Surrogate-model predictions

We ran estimated r2SCAN+rVV10 on P63mc CdS(10-10) on Fm-3m PbTe(100) and found that its work per unit area to separate the interface into two free surfaces is 0.44 J m-2.